compound, space group, case, functional, energy to exchange two nearby atoms [eV]
cubic Al3InP4, P-43m, "aluminum–indium anti-site defect pair, charge: 0", ML-r²SCAN, -0.1
orthorhombic As12Pd5Zn15, Amm2, "arsenic–palladium anti-site defect pair, charge: 0", ML-r2SCAN+rVV10, 1.0
tetragonal GeHgPd5, P4/mmm, "mercury–palladium anti-site defect pair, charge: 0", ML-r²SCAN, 0.6
orthorhombic AlMgRh, Pnma, "magnesium–aluminum anti-site defect pair, charge: 0", ML-r²SCAN, 0.6
cubic CdCs6Pb8, Pa-3, "lead–cesium anti-site defect pair, charge: 0", ML-r2SCAN+rVV10, 1.2
cubic AlGa3P4, P-43m, "aluminum–gallium anti-site defect pair, charge: 0", ML-r²SCAN, 0.0
orthorhombic NiRhRu, Imm2, "ruthenium–rhodium anti-site defect pair, charge: 0", ML-r²SCAN, -0.2
trigonal Ge3Po2S9Se4, P3, "polonium–germanium anti-site defect pair, charge: 0", ML-r2SCAN+rVV10, 1.6
monoclinic O3SrZr, C2/c, "zirconium–strontium anti-site defect pair, charge: 0", ML-r²SCAN, 2.4
Be3Ga4Sb2Te6, R3m, "Be and Ga on each other's sites, charge: 0", ML-r²SCAN, 0.3
TiMn2, Cmcm, "Mn and Ti on each other's sites, charge: 0", ML-r²SCAN, 0.9
HfSnF6, P2/c, "Sn and Hf on each other's sites, charge: 0", ML-r2SCAN+rVV10, 2.4
triclinic C20H36N4O10, P-1, "nitrogen–carbon anti-site defect pair, charge: 0", ML-r²SCAN, 0.4
triclinic C12H9BrN4O, P-1, "carbon–nitrogen anti-site defect pair, charge: 0", ML-r²SCAN, 0.9
tetragonal STi, P4/nmm, "sulfur–titanium anti-site defect pair, charge: 0", ML-r²SCAN, 5.4
monoclinic Ag3Au4In2, C2/m, "indium–gold anti-site defect pair, charge: 0", ML-r²SCAN, 0.3
tetragonal Ag3AlGa2Te6, I-4, "aluminum–gallium anti-site defect pair, charge: 0", ML-r²SCAN, 0.0
tetragonal Fe2Ga3Sc3Sn4, P4/nmm, "tin–gallium anti-site defect pair, charge: 0", ML-r²SCAN, 0.2
Si2As6Pd9Cl2O27, P-1, "As and Pd on each other's sites, charge: 0", ML-r²SCAN, 2.8
ScSe2, Pnma, "Sc and Se on each other's sites, charge: 0", ML-r²SCAN, 3.7
orthorhombic Al3RhZr3, Cmcm, "zirconium–rhodium anti-site defect pair, charge: 0", ML-r²SCAN, 1.7
Sc3OS3, I4132, "S and O on each other's sites, charge: 0", ML-r²SCAN, 2.5
monoclinic AsPu2Se2, C2/m, "arsenic–plutonium anti-site defect pair, charge: 0", ML-r2SCAN+rVV10, 4.0
orthorhombic Ag13Cd3, Amm2, "silver–cadmium anti-site defect pair, charge: 0", ML-r²SCAN, 0.0
hexagonal Al2Pd3Sr, P6/mmm, "aluminum–palladium anti-site defect pair, charge: 0", ML-r²SCAN, 1.7
Y3RuAl3Sn2, P-62m, "Al and Sn on each other's sites, charge: 0", ML-r²SCAN, 0.8
YGa3Cu18, Pm, "Ga and Cu on each other's sites, charge: 0", ML-r²SCAN, 0.0
orthorhombic AlRhTi, Pnma, "rhodium–titanium anti-site defect pair, charge: 0", ML-r²SCAN, 1.7
Mn2SnSb, Pnma, "Mn and Sb on each other's sites, charge: 0", ML-r²SCAN, 2.1
rhombohedral Ni8SeTe7, R3m, "nickel–tellurium anti-site defect pair, charge: 0", ML-r2SCAN+rVV10, 3.0
Ru2Sb, Pnma, "Sb and Ru on each other's sites, charge: 0", ML-r²SCAN, 2.5
triclinic GeRh2S5, P-1, "rhodium–germanium anti-site defect pair, charge: 0", ML-r2SCAN+rVV10, 2.2